Surrogate-model predictions

formula, method, remark, work of separation [J/m²]
Cmce Ga(111) on Cmcm NiB(010), ML-r2SCAN+rVV10, -, 2.2
orthorhombic Sr₂Ta₂O₇(010)/tetragonal SnO(001) interface, ML-r2SCAN+rVV10, -, 0.3
monoclinic Ir₄Si₅(001)/monoclinic SrBi₂O₄(100) interface, ML-r2SCAN+rVV10, this method failed a lab check: work of separation, 1
hexagonal close-packed Lu(101̄1)/cubic NbRuSb(100) interface, ML-r2SCAN+rVV10, this method failed a lab check: work of separation, 3.1